Approximate values from a learned model for materials that may not exist.

With ML-HSE06 + spin-orbit coupling, we obtain for InP/AlAs, strained to InP (001) (remark: this method failed a lab check) a VBO (InP − AlAs) of -0.07 eV.
With ML-HSE06 + spin-orbit coupling, we obtain for SiGe (Ge content 90.625%)/Hg<sub>0.3125</sub>Cd<sub>0.0625</sub>Mg<sub>0.625</sub>S<sub>0.3125</sub>Se<sub>0.6875</sub>, strained to Si<sub>0.25</sub>Ge<sub>0.75</sub> (110) (remark: this method failed a lab check) a VBO (Si<sub>0.09375</sub>Ge<sub>0.90625</sub> − Hg<sub>0.3125</sub>Cd<sub>0.0625</sub>Mg<sub>0.625</sub>S<sub>0.3125</sub>Se<sub>0.6875</sub>) of 1.55 eV.